Estimates for ideal, clean interfaces

With estimated r²SCAN+rVV10, we obtain for a t-HfO2(100)/cubic BeS(100) stack a work of separation (WoS) of 1.59 J/m2.